Properties predicted by machine learning.

ML-r2SCAN predicts that Ba3Hf2ZrAs6 in C2/m has an rms Fermi velocity ⟨v_F²⟩^(1/2) of 5.17 ×10⁵ m/s.
ML-r2SCAN predicts that Hf2MnAuSe2S in P1 has an rms Fermi velocity ⟨v_F²⟩^(1/2) of 3.04 ×10⁵ m/s.
ML-r2SCAN gives ZrSc6Al2Ga10Cu13Rh4 in P4/mmm an rms Fermi velocity ⟨v_F²⟩^(1/2) of 4.68 ×10⁵ m/s.
ML-r2SCAN+rVV10 gives La5Ag2Bi5 in C2/m an rms Fermi velocity ⟨v_F²⟩^(1/2) of 2.60 ×10⁵ m/s.
ML-r2SCAN predicts that SmZnF6 in Fm-3m has an rms Fermi velocity ⟨v_F²⟩^(1/2) of 1.48 ×10⁵ m/s.
ML-r2SCAN gives Y4CoNi in P2_1/c an rms Fermi velocity ⟨v_F²⟩^(1/2) of 1.80 ×10⁵ m/s.
ML-r2SCAN predicts that Mn5Al4Ga8Fe15 in P3m1 has an rms Fermi velocity ⟨v_F²⟩^(1/2) of 2.75 ×10⁵ m/s.
ML-r2SCAN predicts that Zr6Sc2In2Cu21Ni9 in P2/m has an rms Fermi velocity ⟨v_F²⟩^(1/2) of 3.26 ×10⁵ m/s.